## intermetallic YPd2Al in P63/mmc, #194
ML-r2SCAN meta-GGA results
phonon-limited resistivity at 300 K: 16.5 μΩ cm

## TiGeSi in Cmcm, #63
ML-r2SCAN meta-GGA results
phonon-limited resistivity at 300 K: 19.7 μΩ cm

## erbium strontium germanide (Er2SrGe2) in P4/mbm, #127
ML-r2SCAN meta-GGA results
phonon-limited resistivity at 300 K: 64 μΩ cm

## Y3Ti5N8 in P21212
ML-r2SCAN meta-GGA results
phonon-limited resistivity at 300 K: 53 μΩ cm